Estimated by a model fitted to DFT

* alpha-Al$_2$O$_3$ in R$\bar{3}$c, rhombohedral, (Be$_{\mathrm{Al}}$–C$_{\mathrm{O}}$) defect complex: ML-HSE06 hybrid DFT E$_b$ ((Be$_{\mathrm{Al}}$–C$_{\mathrm{O}}$)$^{3-}$ formed from Be$_{\mathrm{Al}}^{-}$ + C$_{\mathrm{O}}^{2-}$, > 0 is attractive) -0.69 eV
* 4H-SiC, (P$_{\mathrm{Si}}$–v$_{\mathrm{Si}}$) defect complex: ML-HSE06 hybrid DFT E$_b$ (E$_F$ = E$_v$ + E$_g$/2, > 0 is attractive) 0.66 eV
* ferroelectric orthorhombic HfO$_2$, (P$_{\mathrm{O}}$–Sr$_{\mathrm{Hf}}$) defect complex: surrogate HSE06 hybrid DFT E$_b$ ((P$_{\mathrm{O}}$–Sr$_{\mathrm{Hf}}$)$^{3+}$ formed from P$_{\mathrm{O}}^{5+}$ + Sr$_{\mathrm{Hf}}^{2-}$, > 0 is attractive) 2.74 eV